Q: What does ML-DFT-r2SCAN give for trigonal MgV4CdO12 [P-31m, trigonal]?
A: The specific heat c_v at 298 K is 0.615 kJ/(kg K).

Task: estimate the ML-r2SCANh, of the electrons alone, at long wavelengths result for LiAgZnSiO4 [Pc].
Answer: index of refraction 1.80

Q: What does ML-DFT-r2SCAN give for tetragonal GaTiCuIn [P4mm, tetragonal]?
A: The bandwidth of hyperbolic dispersion is 0.000 eV.

Task: estimate the ML-DFT-r2SCAN result for monoclinic SrSn2F10 [C2/c, monoclinic].
Answer: 33 component of the elastic stiffness tensor in Voigt notation 61 GPa

Q: What does ML-DFT-r2SCAN give for cubic Ga12Ni6Pb [Im-3, cubic]?
A: The average volume per atom is 15.3 Å³/atom.

Q: What does ML-r2SCAN+rVV10 give for triclinic C12H12O2S [P1, triclinic]?
A: The CB1–CB2 separation is 0.21 eV.

Q: What does ML-r2SCAN+rVV10 give for the interface between In (101) and orthorhombic perovskite-type LaScO3 (010) (remark: this method failed a lab check)?
A: The min(W_sep, 2γ_metal) is 1.01 J/m^2.

Q: What does ML-r2SCAN shifted to the HSE06 gap give for tetragonal MgCdGa4S8 [P-4, tetragonal]?
A: The refractive index n (λ = 589 nm) is 2.35.

Q: What does ML-DFT-r2SCAN give for tetragonal BaFe4Si8 [I4/mmm, tetragonal]?
A: The maximum local spin magnetic moment μ_spin within a sphere is 1.65 Bohr magnetons.

Q: What does ML-r2SCAN+rVV10 give for Fm-3m TaN(100) on P-3m1 Ta2C(01-11), fit 2?
A: The shortest nearest-neighbor distance across the interface is 2.19 Å.

Task: estimate the ML-DFT-r2SCAN result for orthorhombic V2W3Mo3 [Immm, orthorhombic].
Answer: mass density 13.0 g cm⁻³

Q: What does ML-HSE06 + SOC give for In0.375Al0.625P/ZnSe on GaAs(001)?
A: The estimated bandgap of In0.375Al0.625P is 2.18 eV.